ML-r2SCAN+rVV10 predicts that CrGeO₃ (C2/m, #12) has a conduction-band effective mass of 1.00 m₀.
ML-r2SCAN meta-GGA gives AgHg₂AlS₄ (I4̄2m, #121) a conduction-band effective mass of 0.149 m₀.
ML-HSE06 with spin-orbit coupling where it matters, over all directions predicts that GdAuO₃ (Pbcm, #57) (carriers: electrons) has a conduction-band effective mass of 2.32 m₀.
ML-r2SCAN meta-GGA predicts that CaLaAgS₃ (Pnma, #62) has a conduction-band effective mass of 1.09 m₀.
ML-r2SCAN+rVV10 predicts that Ca5SrSe6 (C2/m) has a conduction-band effective mass of 0.39 m₀.
ML-r2SCAN meta-GGA predicts that AlInTe2Rh2O12 (C2) has a conduction-band effective mass of 0.58 m₀.
ML-r2SCAN meta-GGA gives Mg5Al6O14 (P-1) a conduction-band effective mass of 0.40 m₀.
ML-r2SCAN meta-GGA gives TiPoO₄ (P2/c, #13) a conduction-band effective mass of 1.30 m₀.
ML-r2SCAN+rVV10 gives Rb₃K₂NaBr₆ (C2/m, #12) a conduction-band effective mass of 0.37 m₀.
ML-r2SCAN+rVV10 predicts that CsTmZnTe3 (Cmcm) has a conduction-band effective mass of 0.49 m₀.
ML-r2SCAN+rVV10 predicts that KNa₃BrF₃ (Cm, #8) has a conduction-band effective mass of 0.50 m₀.
ML-r2SCAN+rVV10 predicts that C₃₀H₂₈N₂NiI₄ (Pnma, #62) has a conduction-band effective mass of 8.0 m₀.
ML-r2SCAN+U predicts that Mn₂NiSnO₆ (P2₁/c, #14) has a conduction-band effective mass of 2.9 m₀.
ML-r2SCAN meta-GGA gives MnNpO₄(OH)₂ (P1̄, #2) a conduction-band effective mass of 3.7 m₀.
ML-r2SCAN+U gives LiCrF₆ (P1̄, #2) a conduction-band effective mass of 12.4 m₀.
ML-r2SCAN+rVV10 predicts that Sr3Sb4S9 (Pna21) has a conduction-band effective mass of 0.72 m₀.
ML-r2SCAN meta-GGA predicts that Cs₄Y₃NpSiSe₉S (P1̄, #2) has a conduction-band effective mass of 1.72 m₀.
ML-r2SCAN meta-GGA gives C₂ONSF (Pca2₁, #29) a conduction-band effective mass of 5.2 m₀.
ML-r2SCAN, without spin-orbit coupling, over all directions gives Mg₂GeSiN₄ (I4̄, #82) a conduction-band effective mass of 0.34 m₀.
ML-r2SCAN meta-GGA gives Ag₂ZrF₆ (P2₁/c, #14) a conduction-band effective mass of 0.63 m₀.
ML-r2SCAN meta-GGA predicts that LaNbPt₂Sn₂ (Pmn2₁, #31) has a conduction-band effective mass of 0.82 m₀.
ML-r2SCAN+U gives TaTiFeO2F7 (Pc) a conduction-band effective mass of 19.2 m₀.
ML-r2SCAN meta-GGA predicts that Li₂SiSeS₂ (P1̄, #2) has a conduction-band effective mass of 1.02 m₀.
ML-r2SCAN meta-GGA gives Ge₃P₄ (P2₁3, #198) a conduction-band effective mass of 0.52 m₀.